* orthorhombic Ba5Sb4(201) with an orthorhombic Na2PtO2(001) overlayer, coincidence cell 2: ML-r²SCAN+rVV10 with HSE06 band edges valence offset (film less substrate) -1.5 eV
* InSe(0001) (P-6m2) with a cubic Rb2Se(111) overlayer: ML-r²SCAN+rVV10 with HSE06 band edges valence offset (film less substrate) 1.1 eV
* hexagonal MoTe2(0001) with a tetragonal ThOTe(001) overlayer: ML-r²SCAN+rVV10 with HSE06 band edges valence offset (film less substrate) -0.3 eV
* tetragonal MgF2(101) with a monoclinic Gd3BiO3(100) overlayer: ML-r²SCAN+rVV10 with HSE06 band edges (remark: 4f levels left out) valence offset (film less substrate) 7.0 eV
* rhombohedral KHoS2(10-11) with an ilmenite-type CaSnO3(0001) overlayer: ML-r²SCAN+rVV10 with HSE06 band edges (remark: 4f levels left out) valence offset (film less substrate) -0.6 eV
* tetragonal HfO2(101) with a β-ThCl4(101) overlayer: ML-r²SCAN+rVV10 with HSE06 band edges valence offset (film less substrate) 0.3 eV
* Cmcm CaSO4(010) on P21/c La2Si2O7(011): ML-r²SCAN+rVV10 with HSE06 band edges valence offset (film less substrate) -1.6 eV
* SiO2(001) (P4_12_12) with an orthorhombic LaInO3(100) overlayer: ML-r²SCAN+rVV10 with HSE06 band edges valence offset (film less substrate) 1.7 eV
* trigonal SiO2(10-10) with an ε-ZnO2H2(001) overlayer: ML-r²SCAN+rVV10 with HSE06 band edges valence offset (film less substrate) 1.0 eV
* PuBr3-type DyCl3(001) with a β-TeO3(01-12) overlayer: ML-r²SCAN+rVV10 with HSE06 band edges (remark: 4f levels left out) valence offset (film less substrate) -1.8 eV
* P-3m1 Rb2PtC2(10-10) on P-4m2 Si3Ge(112) [diamond structure (110)]: ML-r²SCAN+rVV10 with HSE06 band edges valence offset (film less substrate) 0.2 eV
* orthorhombic KO(110) with a trigonal BeF2(10-10) overlayer: ML-r²SCAN+rVV10 with HSE06 band edges valence offset (film less substrate) -6.0 eV
* hexagonal BeO(10-10) with a tetragonal BaTiO3(100) overlayer: ML-r²SCAN+rVV10 with HSE06 band edges valence offset (film less substrate) 0.7 eV
* rhombohedral Ge4As2Te7(0001) with a hexagonal GaN(10-10) overlayer: ML-r²SCAN+rVV10 with HSE06 band edges valence offset (film less substrate) -1.5 eV
* CsCl-type TlCl(100) with a cubic SiGe(110) overlayer: ML-r²SCAN+rVV10 with HSE06 band edges valence offset (film less substrate) 0.9 eV
* P-3m1 CaCd2As2(0001) on Fm-3m BaF2(111): ML-r²SCAN+rVV10 with HSE06 band edges valence offset (film less substrate) 5.8 eV
* tetragonal Cu2ZnSiTe4(110) with a cubic BaF2(110) overlayer: ML-r²SCAN+rVV10 with HSE06 band edges valence offset (film less substrate) -4.6 eV
* fluorite CaF2(110) with a rhombohedral CdCN2(11-20) overlayer: ML-r²SCAN+rVV10 with HSE06 band edges valence offset (film less substrate) 4.1 eV
* cuprite Cu2O(110) with a cubic InAs(110) overlayer, coincidence cell 2: ML-r²SCAN+rVV10 with HSE06 band edges valence offset (film less substrate) 0.4 eV
* cubic GaAs(110) with a cuprite Cu2O(110) overlayer: ML-r²SCAN+rVV10 with HSE06 band edges valence offset (film less substrate) -0.4 eV
* F-43m CdSe(110) on Fm-3m Na2Se(110): ML-r²SCAN+rVV10 with HSE06 band edges valence offset (film less substrate) 0.6 eV
* InSe(0001) (P-6m2) with a trigonal Pr2O2Se(01-11) overlayer: ML-r²SCAN+rVV10 with HSE06 band edges (remark: 4f levels left out) valence offset (film less substrate) 0.6 eV
* cubic Ge(110) with a tetragonal Sr2TiO4(001) overlayer: ML-r²SCAN+rVV10 with HSE06 band edges valence offset (film less substrate) -3.4 eV
* monoclinic LuNbO4(110) with a hexagonal AlN(10-10) overlayer: ML-r²SCAN+rVV10 with HSE06 band edges valence offset (film less substrate) 1.3 eV